Surrogate-model predictions (not first-principles results):

Task: estimate the ML model of a dielectric-dependent hybrid with spin–orbit coupling result for β-Al0.5In0.25Ga1.25O3/β-Al1.25In0.5Ga0.25O3 on β-Al0.5Ga1.5O3(010) (remark: this method failed a lab check).
Answer: barrier height for holes going from β-Al$_{0.5}$In$_{0.25}$Ga$_{1.25}$O$_{3}$ to β-Al$_{1.25}$In$_{0.5}$Ga$_{0.25}$O$_{3}$ 0.24 eV